These calculated values have been blurred a little, so none is exact.

Modelling In2Se3-tet on In2Se3-oct (remark: unreliable, as it has next to no gap) with approximate r2SCAN+rVV10 with HSE06 band edges, one finds that the barrier height for electrons going from the bottom layer to the top layer is about 1.24 eV.
Method: approximate HSE06+SOC; property: barrier height for holes going from the first layer to the second layer; structure: Mg0.125Zn0.875O/Mg0.125Cd0.125Zn0.75O on ZnO(0001) (remark: this method failed a lab check: barrier for holes); value: about 0.00 eV.
As for Vac_W-mediated Ta_W diffusion in bcc W, the diffusion activation energy Q with approximate DFT (r2SCAN) comes out at 5.78 eV.
The short answer is that the approximate hybrid DFT (HSE06) interface segregation energy E_seg with respect to bulk Ge for substitutional Sn on Ge or Si sites at the Ge/Si₀.₂₅Ge₀.₇₅(001) interface (1.59·10¹⁴ at./cm²) (remark: the alloy is an ordered stand-in) is -0.04 eV.
Here the work of separation W_sep without relaxation for a crystalline Au₃Ta gate electrode on a-HfO₂ (remark: a learned potential made the glass) is given by approximate DFT (r2SCAN) as about 1.64 J m⁻².
At the approximate DFT (r2SCAN) level, the partition energy E_part (in In₀.₅Ga₀.₅P − in GaAs) for S in place of As or P at the interface of In0.5Ga0.5P on GaAs(001) (1.56×10¹⁴ per cm²) is -0.24 eV.
For the bulk-to-interface segregation energy ΔE_seg (Al₀.₂₅Ga₀.₇₅As bulk reference) for Bi_As at the Al₀.₂₅Ga₀.₇₅As/GaAs(001) interface (1.56·10¹⁴ at./cm²), the approximate DFT (r2SCAN) value is about -0.13 eV.
